Estimated by a model fitted to DFT

| formula | functional | remark | work of separation [J/m2] |
|---|---|---|---|
| Immm V₃B₄(110) grown on Cmcm CaAg(010) | surrogate r2SCAN+rVV10 | - | 2.16 |
| P4₂/mnm RuO₂(101) grown on P3̄1m SrSb₂O₆(112̄0) | surrogate r2SCAN+rVV10 | this method failed a lab check: work of separation | 1.48 |
| R3c BiAlO3(11-20) on Cmc21 SrBi2Ta2O9(100) | surrogate r2SCAN+rVV10 | - | 1.39 |
| P4₂/mnm Ti₂N(111) grown on R3m NiS(022̄1) | surrogate r2SCAN+rVV10 | - | 4.07 |
| P6₃/m Nb₃S₄(101̄0) grown on P4/nmm HfSiS(001) | surrogate r2SCAN+rVV10 | - | 1.06 |
| P3̄m1 Sb₂Te(0001) grown on Pnma NiSi(111) | surrogate r2SCAN+rVV10 | - | 1.46 |
| Pm-3m Pd3Sn(110) on Cmcm KCuO2(110) | surrogate r2SCAN+rVV10 | this method failed a lab check: work of separation | 1.16 |
| Fm3̄m VN(100) grown on Pnma Ir₃Si₄(100) | surrogate r2SCAN+rVV10 | - | 1.83 |
| Fm-3m Cu(111) on I41/amd YSi2(101) | surrogate r2SCAN+rVV10 | - | 2.4 |
| Pnma PtGe(001) grown on Im3̄m Ra(100) | surrogate r2SCAN+rVV10 | - | 1.82 |
| Cmcm Pd₃Te₂(110) grown on Fm3̄m Au(111) | surrogate r2SCAN+rVV10 | - | 1.77 |
| P2₁3 CoSi(100) grown on R3̄m Bi₄Se₃(0001) | surrogate r2SCAN+rVV10 | - | 0.92 |